At the ML-r2SCAN+rVV10 level, the PrOCl(001) [P4/nmm]/BAs(100) [F-43m] interface (remark: this method failed a lab check) shows an ideal work of separation (W_sep) of 0.3 J m-2.
At the ML-r2SCAN+U level, K2MnCl4·2H2O (No. 121) shows an effective mass (holes) of 8 m0.